Estimates, from a fitted model

Columns: ML-estimated Debye temperature θ_D [K]; ML-estimated hardness [GPa]; ML-estimated highest phonon frequency [cm^-1]
Ho2SnO2 250 4.72 519
DyAgAs2 260 2.49 202
Al₃Sc₀.₄Zr₀.₆ 580 3.76 344
LaSr₀.₃Ba₀.₇NiO₄ 360 7.1 650
YNiGa (F4̄3m, cubic) 300 5.4 226
Co₁.₄₆Fe₀.₅₄CrGa 390 4.85 260
Mo0.63V0.37 430 5.0 310
ZnTiNi1.4Pt0.6Sb2 300 5.4 263
Tm₄Mn₄Ge₇ 310 5.0 273
Br₁₁Pd 110 0.72 319
Li₂CaIn 270 1.40 316
CuRh₂Se₃.₈₄Te₀.₁₆ 190 3.16 266
Li₀.₈₈Ta₃O₁.₁₃Br₂.₈₇ 190 3.51 637
Mn₂Si₂Rh₃ 380 7.4 381
LaGa₂Ru₃ (P6/mmm, hexagonal) 300 6.8 293
LuNiPO 320 7.9 566